Machine-learning estimates, not calculations

compound	space group	system	functional	remark	result
wurtzite BeO	-	W diffusing interstitially, charge state +2	ML-estimated r2SCAN	-	migration barrier 2.09 eV
indium gallium zinc oxide InGaZnO4	P2/m	Sn_Ga–Ge_Ga pair, alloy with ordered site occupancy	estimated HSE06	-	E_bind for Fermi energy at the conduction band edge (positive if bound) -0.38 eV
c-In2O3	-	Hf_In–Fe_In pair	surrogate HSE06	-	E_bind for Fe_In^0 + Hf_In^+ ⇌ (Fe_In-Hf_In)^+ (positive if bound) 0.08 eV
alpha-quartz SiO2	P3_221	Li_i–Li_Si pair	estimated HSE06	shallow levels aren't counted	(-/2-) thermodynamic transition level below the conduction band edge 3.95 eV
c-Si	-	complex of the vanadium interstitial and a B substitutional	estimated HSE06	-	E_bind for Fermi energy at the valence band edge (positive if bound) 0.96 eV
β-Ga2O3	C2/m	interstitial Co next to interstitial Ga	surrogate HSE06	-	E_bind for Fermi energy at the conduction band edge (positive if bound) 0.18 eV
4H-SiC	-	Zn_C–F_C pair	estimated HSE06	shallow levels aren't counted	(0/-) thermodynamic transition level below the conduction band edge 1.33 eV
A-type La2O3	-	Mn_i–Ti_La pair	estimated HSE06	-	E_bind for neutral defects (positive if bound) 0.87 eV
cubic GaP	-	v_P–v_P pair	ML-estimated HSE06	shallow levels aren't counted	(2-/3-) thermodynamic transition level below the conduction band edge 0 eV
tetragonal SrTiO3	-	Be_i–Ca_Sr pair	estimated HSE06	-	E_bind for Ca_Sr^0 + Be_i^2+ ⇌ (Ca_Sr-Be_i)^2+ (positive if bound) 0.02 eV
rutile GeO2	-	Mn diffusing interstitially, charge state 0	estimated r2SCAN	-	migration barrier 0.47 eV
ZrSiO4	I41/amd	B on Zr's site next to interstitial Mn	surrogate HSE06	-	E_bind for Fermi energy at mid-gap (positive if bound) 2.84 eV